ordered In0.125Al0.875Sb (100) surface [#216], from the bulk band edges by ML-r2SCAN+rVV10 => E_vac − E_VBM 5.03 eV
KCu3Se2 (01-13) surface [#164], from the bulk band edges by ML-r2SCAN+rVV10 => E_vac − E_VBM 4.38 eV
Mg2Ti3O8 (110) surface [#212], from the bulk band edges by ML-HSE => E_vac − E_VBM 8.63 eV
Cd3SiS5 (101) surface [#129], from the bulk band edges by ML-r²SCAN => E_vac − E_VBM 6.38 eV
C14H14O3 (001) surface [#2], from the bulk band edges by ML-HSE => E_vac − E_VBM 5.68 eV
K5TiWO2F11 [Cm], (010) surface, from the bulk band edges by ML-r²SCAN => E_vac − E_VBM 6.58 eV
Eu2O3 (100) surface [#62], from the bulk band edges by ML-r²SCAN => E_vac − E_VBM 4.81 eV
RbBaPO4 [Pnma], (001) surface, from the bulk band edges by ML-HSE => E_vac − E_VBM 5.29 eV
FeSbO4 (100) surface [#119], from the bulk band edges by ML-r2SCAN+U => E_vac − E_VBM 7.69 eV
Na4CuAgAs2 [C2/m], (10-1) surface, from the bulk band edges by ML-HSE => E_vac − E_VBM 3.27 eV
Sr2GeVO6 (112) surface [#139], from the bulk band edges by ML-r2SCAN+U => E_vac − E_VBM 5.54 eV
Sn3(PO4)2 (100) surface [#14], from the bulk band edges by ML-HSE => E_vac − E_VBM 6.49 eV